Estimates, from a fitted model

Columns: ML-estimated volume per atom [Å^3]; ML-estimated thermal conductivity κ [W/(m K)]; ML-estimated formation enthalpy [eV atom⁻¹]; ML-estimated Debye temperature [K]
Na<sub>2</sub>P<sub>2</sub>PbSe<sub>7</sub> | 26.5 0.62 -0.55 166
AgCuSO<sub>4</sub>F | 12.35 1.3 -1.27 293
HIrKO3 | 13.27 2.2 -1.21 272
Br<sub>2</sub>CdH<sub>3</sub>N<sub>2</sub>Zr<sub>4</sub> | 15.12 14 -1.23 321
Sr3In3Ru2 | 26.9 7.3 -0.34 194
orthorhombic SrC<sub>5</sub>BrO<sub>5</sub> (Pnma) | 15.48 1.9 -1.16 263
cubic PbCu<sub>4</sub>Ce (F-43m) | 17.09 12 -0.23 246
O<sub>2</sub>CS<sub>2</sub> | 17.03 3.2 -0.54 223
KNaZn2Sn4O12 | 12.78 3.9 -1.94 454
orthorhombic BiNaSe<sub>2</sub>O<sub>6</sub> (Pnma) | 15.09 1.0 -1.22 261
tetragonal PdNa<sub>2</sub>Br<sub>4</sub> (P4/ncc) | 29.1 1.0 -1.27 158
monoclinic K<sub>2</sub>H<sub>2</sub>RhO<sub>3</sub>F<sub>4</sub> (P2<sub>1</sub>/c) | 13.72 1.4 -1.67 259
CuBi<sub>3</sub> | 27.6 12 0.05 119
K4Rb2H18PdI2O20 (P-1) | 12.03 0.9 -1.09 267
FeZn<sub>3</sub>K<sub>5</sub>F<sub>14</sub> | 13.94 2.5 -2.86 382
IrCuSr<sub>3</sub>S<sub>6</sub> | 21.8 1.0 -1.45 271